Mo₂VS₄ (space group No. 129)
functional: ML-HSE06
estimated band gap: 0.11 eV

La₂Ag₂PoSeO₂ (space group No. 8)
functional: ML-HSE06
estimated band gap: 1.54 eV